Estimates, from a fitted model

material=Cs₀.₂Rb₀.₈Dy₂Cl₇, property=ML-estimated energy gap, value=6.06 eV
material=CrCl₁.₈Br₁.₂, property=ML-estimated energy gap, value=1.94 eV
material=BeAl₁.₉₉Cr₀.₀₁O₄, property=ML-estimated thermal conductivity, value=40.8 W/(m K)
material=Pd5Ru3, property=ML-estimated energy of formation, value=-0.01 eV/atom